Q: What does ML-DFT-HSE06 give for Br8 Cl3 I3 Nb6 S2 in P3m1?
A: The predicted E_g is 1.48 eV.